{"compound": "Sr4Ge4O11", "space_group": "Pm", "method": "ML-r²SCAN+U and HSE06", "largest shear piezoelectric modulus d [pC/N]": 7.8}
{"compound": "C19H15W2P", "space_group": "P-1", "method": "ML-r²SCAN with spin–orbit coupling", "spin splitting of the valence band [meV]": 0.00}
{"compound": "CuPTe2", "space_group": "I-42d", "system": "neutral vacant Te site", "method": "ML-r2SCAN", "vacancy-induced Δμ_tot [μ_B]": -0.001}
{"compound": "Ca2RuBa7P3", "space_group": "P4/m", "method": "ML-r2SCAN", "C12 [GPa]": 16}
{"compound": "Ti4GeAsN2", "space_group": "P-6m2", "method": "ML-r2SCAN", "C13 [GPa]": 136}
{"compound": "Cu3AsTe4", "space_group": "I-42m", "method": "ML-PBEsol", "modulus of elasticity [GPa]": 57}
{"compound": "CaRhCuGe2", "space_group": "I-4m2", "method": "ML-r2SCAN", "average interband ε₂ between 800 and 2500 nm": 29.2}
{"compound": "Hg3Te2Se", "space_group": "Cc", "method": "ML-r²SCAN+rVV10", "mass density [g cm⁻³]": 7.97}
{"compound": "SrSe", "space_group": "Pnma", "system": "neutral vacant Sr site, μ_Sr at the Sr-rich limit", "method": "ML-r²SCAN+rVV10", "total moment difference (final − initial) [μ_B]": 0.35}
{"compound": "CaSc2ZrO6", "space_group": "R3", "system": "neutral vacant O site, μ_O at the O-rich limit", "method": "ML-r2SCAN", "defect formation energy without geometry optimisation [eV]": 7.0}
{"compound": "ZnFe2S3", "space_group": "Pnna", "method": "ML-r²SCAN shifted to the HSE06 gap", "ideal PCE at 0.5 μm absorber thickness (direct transitions only) [%]": 10.6}
{"compound": "Zr3CuAl3Si2", "space_group": "P1", "method": "ML-r2SCAN", "modulus of elasticity [GPa]": 207}